Neural-network predictions (not calculations):

With ML-r2SCAN+rVV10, we obtain for Sr(HSeO3)2 [P-1] a hole effective mass of 5 m_e.